Estimated by a model fitted to DFT

compound, functional, remark, work of separation [J m-2]
hexagonal nickel antimonide (0001) deposited on cubic V₃Ge(111), ML-predicted r2SCAN+rVV10, -, 4.47
cubic LaRu₂(111) deposited on cubic SiC₂N₄(111), ML-predicted r2SCAN+rVV10, this method failed a lab check: work of separation, 1.85
orthorhombic Pd₃B(001) deposited on trigonal dititanium oxide (01-11), ML-predicted r2SCAN+rVV10, -, 3.38
cubic zinc telluride (110) deposited on vacancy-ordered double perovskite cesium zirconium chloride (110), ML-predicted r2SCAN+rVV10, -, 0.14
titanium aluminide (101)/zircon-type yttrium phosphate (100), ML-predicted r2SCAN+rVV10, this method failed a lab check: a work of adhesion's change between two substrates, 0.98
palladium(111)/Sc-ended aluminium diboride-type scandium diboride (11−21), ML-predicted r2SCAN+rVV10, "this method has passed no lab check, and failed one on pairs that react", 3.53
orthorhombic chrome carbide (100) deposited on NaCl-type PaAs(100), ML-predicted r2SCAN+rVV10, -, 3.48
tin(100)/N-ended tantalum nitride (10−12) (tungsten carbide type), ML-predicted r2SCAN+rVV10, "this method has passed no lab check, and failed one on pairs that react", 1.24
cubic scandium antimonide (100) deposited on cubic LaRh₂(100), ML-predicted r2SCAN+rVV10, -, 2.14
L12 ScRh₃(110) deposited on tetragonal Nb₃Si₂(110), ML-predicted r2SCAN+rVV10, -, 5.64
P63/mmc Ru(10-10) on Pnnm PtGe2(101), ML-predicted r2SCAN+rVV10, -, 3.68
Pm-3m YbIn(111) on R-3m Bi(0001), ML-predicted r2SCAN+rVV10, -, 1.11
silver(111)/molybdenum disilicide-type molybdenum disilicide (110), ML-predicted r2SCAN+rVV10, "this method has passed no lab check, and failed one on pairs that react", 2.23
antimony(0001)/C49-type zirconium disilicide (001), ML-predicted r2SCAN+rVV10, "this method has passed no lab check, and failed one on pairs that react", 0.82
hexagonal titanium diboride (10-11) deposited on hexagonal LaGa₂(10-12), ML-predicted r2SCAN+rVV10, -, 2.2
face-centered cubic lead(100) deposited on monoclinic strontium dialuminate (110), ML-predicted r2SCAN+rVV10, this method failed a lab check: work of separation, 0.8
tetragonal MnGa(001) deposited on cubic ScNiSb(100), ML-predicted r2SCAN+rVV10, this method failed a lab check: work of separation, 2.66
Ni(001) on Ni2Si(100) (Co2Si structure), ML-predicted r2SCAN+rVV10, "this method has passed no lab check, and failed one on pairs that react", 4.35
yttrium(0001)/B-ended aluminium diboride-type aluminum diboride (0001), ML-predicted r2SCAN+rVV10, "this method has passed no lab check, and failed one on pairs that react", 4.3
W5Si3-type pentavanadium trisilicide (100) deposited on α-Tl(0001), ML-predicted r2SCAN+rVV10, -, 2.2
Cmce Ga(111) on Fm-3m MgO(100), ML-predicted r2SCAN+rVV10, this method failed a lab check: work of separation, 0.56
Fd-3m LiGa(111) on Pa-3 RuTe2(111), ML-predicted r2SCAN+rVV10, this method failed a lab check: work of separation, 1.63
cubic perovskite potassium tantalate (110) deposited on cubic calcium sulfide (100), ML-predicted r2SCAN+rVV10, -, 0.81
Im-3m W(100) on P-4m2 InGaSb2(001) [zincblende (100)], ML-predicted r2SCAN+rVV10, this method failed a lab check: work of separation, 3.16
orthorhombic YGe₃(010) deposited on NaCl-type potassium iodide (100), ML-predicted r2SCAN+rVV10, this method failed a lab check: work of separation, 0.38
tetragonal tantalum arsenide (001) deposited on tetragonal Zr₅Te₄(110), ML-predicted r2SCAN+rVV10, -, 2.18
cubic Pd₃Sn(111) deposited on cubic YPd₃(111), ML-predicted r2SCAN+rVV10, -, 3.37
tetragonal niobium phosphide (101) deposited on body-centered cubic tungsten(110), ML-predicted r2SCAN+rVV10, -, 4.48
orthorhombic hafnium disilicide (001) deposited on face-centered cubic platinum(111), ML-predicted r2SCAN+rVV10, -, 4.87
Pnma Pt2Ge3(001) on P6/mmm NbB2(11-20), ML-predicted r2SCAN+rVV10, -, 2.79
cubic LaPb₃(100) deposited on tetragonal Y₂BiO₂(001), ML-predicted r2SCAN+rVV10, -, 1.95
413 MAX phase AlTi₄N₃(0001) deposited on orthorhombic Ag₃Sn(100), ML-predicted r2SCAN+rVV10, -, 3.61